| Compound | Theory | Result |
|---|---|---|
| cubic SrF$_2$ (110)/cubic AlSb (110) heterojunction, fit 2 | ML-r²SCAN+rVV10 with HSE06 band edges | band offset VBM(SrF$_2$) − VBM(AlSb) -6.17 eV |
| InSe (0001) [P6$_3$/mmc]/tetragonal ZrO$_2$ (001) heterojunction | ML-r²SCAN+rVV10 with HSE06 band edges | band offset VBM(InSe) − VBM(ZrO$_2$) 3.08 eV |
| cubic SrS (100)/SiO$_2$ (001) [P4$_1$2$_1$2] heterojunction, fit 2 | ML-r²SCAN+rVV10 with HSE06 band edges | band offset VBM(SrS) − VBM(SiO$_2$) 2.75 eV |
| Pa-3 MgSe2(100) on P63/mmc AgAlO2(10-10) | ML-r²SCAN+rVV10 with HSE06 band edges | band offset VBM(MgSe$_2$) − VBM(AgAlO$_2$) 1.18 eV |
| rhombohedral NiBr$_2$ (0001)/trigonal CaMg$_2$As$_2$ (0001) heterojunction | ML-r²SCAN+rVV10 with HSE06 band edges | band offset VBM(NiBr$_2$) − VBM(CaMg$_2$As$_2$) -2.30 eV |
| cubic Sr$_3$BiN (110)/tetragonal BaO$_2$ (110) heterojunction, fit 3 | ML-r²SCAN+rVV10 with HSE06 band edges | band offset VBM(Sr$_3$BiN) − VBM(BaO$_2$) 3.38 eV |
| cubic GaAs (110)/cubic CuCl (110) heterojunction | ML-r²SCAN+rVV10 with HSE06 band edges | band offset VBM(GaAs) − VBM(CuCl) 0.74 eV |
| Pnma YCuS2(100) on F-43m GaAs(110) | ML-r²SCAN+rVV10 with HSE06 band edges | band offset VBM(YCuS$_2$) − VBM(GaAs) -1.20 eV |